V(110)/Sr-terminated SrSnO3(010) / ML-r²SCAN+rVV10 with HSE06 band edges / electron barrier: -0.22 eV